# A fitted model's guesses for possibly hypothetical materials (not calculations)

ML-r2SCAN gives Ga₂SnO₄ (Ama2) an intensity of the strongest infrared line of 792 km/mol.
ML-r2SCAN predicts that Ba₂MoO₅ (I4mm) has an intensity of the strongest infrared line of 1915 km/mol.